crystal, theory, Schottky barrier height for electrons [eV]
Rh (001)/Ti-terminated CaTiO₃ (010), ML-r2SCAN+rVV10 with HSE06 band edges, 0.88
Os (0001)/LaPO₄ (010), ML-r2SCAN+rVV10 with HSE06 band edges, 3.80
Ta(110) on BaWO4(001) (scheelite structure), ML-r2SCAN+rVV10 with HSE06 band edges, 1.53
Ni (001)/Sr₂TiO₄ (001), ML-r2SCAN+rVV10 with HSE06 band edges, 0.56
Al(111) on SnO2(100) (rutile structure), ML-r2SCAN+rVV10 with HSE06 band edges, -0.60
Na (110)/NaF (110), ML-r2SCAN+rVV10 with HSE06 band edges, 1.67
Pd (001)/Sr-terminated SrHfO₃ (010), ML-r2SCAN+rVV10 with HSE06 band edges, 3.06
Zr (0001)/LaScO₃ (010), ML-r2SCAN+rVV10 with HSE06 band edges, 1.85
Au (111)/Ta₂O₅ (111), ML-r2SCAN+rVV10 with HSE06 band edges, 1.64
V (110)/HfSiO₄ (100), ML-r2SCAN+rVV10 with HSE06 band edges, 2.39
Zn(0001) on GeO2(110) (rutile structure), ML-r2SCAN+rVV10 with HSE06 band edges, 0.22
Cd(0001) on LaPO4(001) (monazite structure), ML-r2SCAN+rVV10 with HSE06 band edges, 2.84
Zn (0001)/MgAl₂O₄ (001), ML-r2SCAN+rVV10 with HSE06 band edges, 3.15
Pb (111)/Ta₂O₅ (110), ML-r2SCAN+rVV10 with HSE06 band edges, 1.78
W (110)/Cu₂O (111), ML-r2SCAN+rVV10 with HSE06 band edges, 1.02
Ga (010)/Zr-terminated SrZrO₃ (010), ML-r2SCAN+rVV10 with HSE06 band edges, 1.83
Tl (0001)/LaScO₃ (001), ML-r2SCAN+rVV10 with HSE06 band edges, 2.41
TiAl (101)/MoO₃ (100), ML-r2SCAN+rVV10 with HSE06 band edges, 0.31
Pt (001)/Mg₂SiO₄ (100), ML-r2SCAN+rVV10 with HSE06 band edges, 4.13
Cu₃Au (111)/baddeleyite-structured HfO₂ (111), ML-r2SCAN+rVV10 with HSE06 band edges, 1.92
Os (0001)/GaPO₄ (011̄2), ML-r2SCAN+rVV10 with HSE06 band edges, 2.72
Fe (110)/KCl (001), ML-r2SCAN+rVV10 with HSE06 band edges, 2.33
Pt (001)/Ca-terminated CaTiO₃ (010), ML-r2SCAN+rVV10 with HSE06 band edges, 1.53
Co (0001)/YTaO₄ (1̄11), ML-r2SCAN+rVV10 with HSE06 band edges, 1.86
Nb (110)/Li₂CO₃ (001), ML-r2SCAN+rVV10 with HSE06 band edges, 2.72
Tl (0001)/ScN (001), ML-r2SCAN+rVV10 with HSE06 band edges, -0.17
Pd(001) on KMgF3(110) (cubic perovskite structure), ML-r2SCAN+rVV10 with HSE06 band edges, 4.01
Tl (0001)/NaTaO₃ (010), ML-r2SCAN+rVV10 with HSE06 band edges, 0.43
In(101) on LiNbO3(11−20) (lithium niobate structure), ML-r2SCAN+rVV10 with HSE06 band edges, 0.58
K (110)/Y₂Si₂O₇ (110), ML-r2SCAN+rVV10 with HSE06 band edges, 1.23
La(111) on Li-ended LiAlO2(101) (γ-LiAlO2 structure), ML-r2SCAN+rVV10 with HSE06 band edges, 1.27
Pd (001)/SrO (001), ML-r2SCAN+rVV10 with HSE06 band edges, 2.67